However they are worded, all statements below give machine-learned estimates of the named method's results, not calculations or measurements. Some random noise has been added.

For a Sb substitutional on Zn adjacent to an O interstitial (Sb_Zn–O_i) in cubic ZnS, the complex binding energy (isolated defects minus complex) for neutral pair from neutral constituents expected from estimated HSE06 is 3.0 eV.
For the Ti-Ge pair (TiSi–GeSi) in Si, estimated HSE06 gives the binding energy of the complex (neutral defects, > 0 is attractive) as 0.31 eV.
Using estimated HSE06, we find that the binding energy (positive if they attract) (between neutral defects) for interstitial Pt next to interstitial Ta in zinc-blende InP (F-43m) is about 1.22 eV.
Within the estimated HSE06 approximation, the E_bind for neutral defects (positive means attraction) for the C_Ge–Li_Ge center in α-germanium takes the value 0.8 eV.
Estimated HSE06 predicts the Eb for neutral pair from neutral constituents (isolated defects minus complex) for Sc on Si's site next to interstitial Ni in zinc-blende SiGe (F-43m, an ordered alloy) to be about 1.61 eV.
System: the dopant-decorated vacancy N2V in diamond cubic Si (Fd-3m) after capturing an extra Ni atom between lattice sites; functional: estimated HSE06; trapping energy (energy released when the neutral cluster binds one more neutral interstitial): 1.9 eV.
For reference, the estimated r2SCAN+rVV10 impurity-modified work of separation for an interface holding C at 5.3 atoms per nm² between Ti (0001) and Al-terminated Ti₂AlC (0001) (remark: this method has passed no lab check, and failed one on pairs that react) is 3.0 J m-2.
Note on a single Zr interstitial at the interface of Si (001) with an overlayer of LaB₆ (remark: an idealized interface): best-site segregation energy (interface minus semiconductor interior) with estimated r2SCAN is -2.8 eV.
In the estimated HSE06 description of WSe₂ monolayer with the Sn-on-W substitution sitting right next to the Re_W substitutional defect, the pair binding strength (energy by which the neutral pair lies below its separate neutral constituents) is 0.9 eV.
We report the estimated HSE06 binding energy (positive if they attract) (between neutral defects) for the B_{Si}–W_{i} center in silicon (Si) as 1.8 eV.
Our estimated r2SCAN estimate of the energy of segregation (dopant at the optimal interface site minus dopant in the semiconductor) for interstitial S at an interface site in the Yb₃Ge₅/Ge (111) stack (remark: an idealized interface) is about -4.0 eV.
The predicted relaxed work of separation for a layer of Sn (100) on a substrate of Ti-terminated Ti₅Si₃ (0001) with 6.3 F atoms per square nanometre sandwiched between them (remark: not checked against measurements), using estimated r2SCAN, is 0.62 J m-2.
The segregation energy that estimated r2SCAN assigns to an interstitial Au atom at the buried interface of Yb₃Ge₅-covered Si (111) (remark: an idealized interface) is -2.10 eV.
Estimated r2SCAN+rVV10 predicts the work of separation after relaxation for the Ba (110)-on-Zr-terminated ZrB₂ (0001) interface carrying S at a dose of 1.2e15 cm^-2 (remark: this method has passed no lab check, and failed one on pairs that react) to be 2.7 J m-2.
